Surrogate-model predictions

[estimated HSE06] monoclinic ZrO2, complex of the Mn interstitial and P substituting for Zr at nearest-neighbour separation: binding energy (positive if they attract) (P_Zr(+1) + Mn_i(+2) → P_Zr–Mn_i(+3)) = 0.75 eV